Machine-learning estimates for real and hypothetical materials.

Fm-3m BaS(100) on Fm-3m LaP(100), fit 2
functional: ML-r2SCAN+rVV10
interface dipole Δ: -0.8 eV

AlB2-type yttrium disilicide (10-11) deposited on SrBi2O4(100)
functional: ML-r2SCAN+rVV10
interface dipole Δ: 1.4 eV

Sr4As2O(001) deposited on AlInP2(001) [zincblende (100)]
functional: ML-r2SCAN+rVV10
interface dipole Δ: -1.1 eV

Fm-3m ZrO2(110) on Fm-3m NaBr(110)
functional: ML-r2SCAN+rVV10
interface dipole Δ: -0.5 eV

lanthanum oxysulfide (0001) deposited on SmSF(001)
functional: ML-r2SCAN+rVV10
interface dipole Δ: -1.5 eV

TaRu(111) deposited on gallium arsenide (100)
functional: ML-r2SCAN+rVV10
interface dipole Δ: -0.8 eV

Pm-3n Nb3Pt(110) on F-43m AlSb(110)
functional: ML-r2SCAN+rVV10
interface dipole Δ: -0.3 eV

TiRu(100) deposited on potassium telluride (111)
functional: ML-r2SCAN+rVV10
interface dipole Δ: 2.9 eV

hexagonal carbon(0001) deposited on AlInP2(112) [zincblende (110)]
functional: ML-r2SCAN+rVV10
interface dipole Δ: -0.3 eV

lead chlorofluoride (001) deposited on rubidium auride (110)
functional: ML-r2SCAN+rVV10
interface dipole Δ: 1.3 eV

xenon(100) deposited on La2Pd2O5(100), coincidence cell 2
functional: ML-r2SCAN+rVV10
interface dipole Δ: -0.4 eV

actinium(111) deposited on cuprous chromite (1-102)
functional: ML-r2SCAN+rVV10
interface dipole Δ: -0.6 eV

Cu2CdGeTe4(001) deposited on scandium vanadate (100)
functional: ML-r2SCAN+rVV10
interface dipole Δ: -0.3 eV

tribarium silicate (110) deposited on indium phosphide (110)
functional: ML-r2SCAN+rVV10
interface dipole Δ: -2.4 eV

P63/mmc BN(0001) on I4/mmm BaO2(001)
functional: ML-r2SCAN+rVV10
interface dipole Δ: -0.2 eV

ThNiSn(110) deposited on copper germanium selenide (010)
functional: ML-r2SCAN+rVV10
interface dipole Δ: -1.3 eV

aluminum arsenate (0001) deposited on BaO2H2(001)
functional: ML-r2SCAN+rVV10
interface dipole Δ: 2.5 eV

copper gallium diselenide (110) deposited on calcium selenide (100)
functional: ML-r2SCAN+rVV10
interface dipole Δ: 1.2 eV

Fm-3m BaF2(110) on Fd-3m Ge(110), fit 2
functional: ML-r2SCAN+rVV10
interface dipole Δ: -2.2 eV

scandium oxide (100) deposited on Bi2OS2(001)
functional: ML-r2SCAN+rVV10
interface dipole Δ: -0.7 eV

InGaN2(110) [wurtzite (10-10)] deposited on Bi2In4S9(101), coincidence cell 2
functional: ML-r2SCAN+rVV10
interface dipole Δ: 0.1 eV

ditellurium pentoxide (10-1) deposited on barium nickelate (10-10)
functional: ML-r2SCAN+rVV10
interface dipole Δ: 2.7 eV

selenium(10-10) deposited on terbium oxytelluride (101)
functional: ML-r2SCAN+rVV10
interface dipole Δ: 1.3 eV

zirconium ditelluride (0001) deposited on neodymium oxytelluride (101)
functional: ML-r2SCAN+rVV10
interface dipole Δ: 2.0 eV

silicon diselenide (110) deposited on scandium niobate (010)
functional: ML-r2SCAN+rVV10
interface dipole Δ: -0.4 eV

Fm-3m Ag(111) on C2221 BaNb2O6(021)
functional: ML-r2SCAN+rVV10
interface dipole Δ: 0.8 eV

vanadium aluminum carbide (0001) deposited on MgAl2C2(0001)
functional: ML-r2SCAN+rVV10
interface dipole Δ: 1.8 eV

gold(100) deposited on indium antimonide (110)
functional: ML-r2SCAN+rVV10
interface dipole Δ: 0.8 eV

Pca21 ZrO2(110) on F-43m SiC(100), fit 2
functional: ML-r2SCAN+rVV10
interface dipole Δ: -2.9 eV

I41/amd YSi2(001) on P63/mmc InSe(0001)
functional: ML-r2SCAN+rVV10
interface dipole Δ: 0.0 eV

hexagonal copper aluminum oxide (10-10) deposited on gadolinium tantalate (001), coincidence cell 3
functional: ML-r2SCAN+rVV10
interface dipole Δ: 0.0 eV

thorium(110) deposited on InGaP2(100) [zincblende (110)]
functional: ML-r2SCAN+rVV10
interface dipole Δ: -1.4 eV